Mn14GaCo (space group P4/mmm) by ML-r²SCAN → estimated band gap 0.00 eV
MgMnF₄ (space group P2₁/c) by ML-r²SCAN+U → estimated band gap 4.27 eV
Ba₂Au₃ZnSn₄ (space group P4̄m2) by ML-r²SCAN+rVV10 → estimated band gap 0.00 eV
AlIrSe₃ (space group P3̄m1) by ML-TASK → estimated band gap 1.43 eV